Estimates, from a fitted model

Table. ML-estimated total thermal conductivity [W m⁻¹ K⁻¹].
Br12LiNb2Rb = 0.54
BeSiAs2 = 63
As2Ag = 4.0
IrCd2Ge2 [No. 164] = 15
Ca3.84Tb0.16Bi3 = 0.75
HoAgSe2 = 0.9
Al2SiSe = 13
CdFe2S4 = 4.0
Na3FeCl5 = 1.2
Li0.9Tl0.1AlSe2 = 2.1
Cu2Al2O5 = 6.4
Cr2InS3 = 1.6
CaTiO4 [No. 63] = 2.9
Hg2CdSe3 = 1.0
HoBrO [No. 129] = 3.4
CuFeSBr2 = 2.6
SrRhSb = 12
Hf3Co3Sb4 = 4.7
Sr4GdAl3O10 = 1.6
CdGe0.7Si0.3P2 [I-42d] = 6.4
Cs3Bi2I6Br3 = 0.20
Na3HfAs7 = 1.1
Ba0.7Sr0.3H2 = 2.5
TlGa0.1In0.9Te2 = 0.41